These calculated values have been blurred a little, so none is exact.

What does approximate r²SCAN+rVV10 with HSE06 band edges give for the conduction band offset (InF$_3$ relative to Cu$_3$TaSe$_4$) of an InF$_3$ (01-12)/Cu$_3$TaSe$_4$ (110) stack? about -1.01 eV.
Turning to a CdSnAs$_2$ (110)/SiO$_2$ (100) (P4$_1$2$_1$2) stack, the approximate r²SCAN+rVV10 with HSE06 band edges conduction band offset (CdSnAs$_2$ relative to SiO$_2$) amounts to -3.98 eV.
Within the approximate r²SCAN+rVV10 with HSE06 band edges approximation, the conduction band offset (MoS$_2$ relative to PtS) for R3m MoS2(0001) on P42/mmc PtS(112) takes the value -0.65 eV.
[approximate r²SCAN+rVV10 with HSE06 band edges] The conduction band offset (MoS$_2$ relative to CeO$_2$) for R3m MoS2(0001) on Fm-3m CeO2(111) is about -1.09 eV.
With exchange and correlation described by approximate r²SCAN+rVV10 with HSE06 band edges, the conduction band offset (GaP relative to InGa$_3$N$_4$) for a GaP (100)/InGa$_3$N$_4$ (010) [wurtzite (11-20)] stack is about 0.5 eV.
The predicted conduction band offset (Ba$_5$Nb$_4$O$_{15}$ relative to SrHBr) for P-3m1 Ba5Nb4O15(0001) on P4/nmm SrHBr(001), using approximate r²SCAN+rVV10 with HSE06 band edges, is -0.1 eV.
Evaluating the conduction band offset (Cu$_2$CdSnTe$_4$ relative to BaH$_2$) for I-42m Cu2CdSnTe4(101) on Pnma BaH2(100) with approximate r²SCAN+rVV10 with HSE06 band edges gives about -2.61 eV.
In this work, the conduction band offset (MgO relative to NbFeSb) for a MgO (100)/NbFeSb (100) stack at the approximate r²SCAN+rVV10 with HSE06 band edges level is about 2.52 eV.
Going by approximate r²SCAN+rVV10 with HSE06 band edges, the conduction band offset (ZnTe relative to Ba$_2$CaWO$_6$) for F-43m ZnTe(110) on I4/m Ba2CaWO6(112) should be about 0.50 eV.
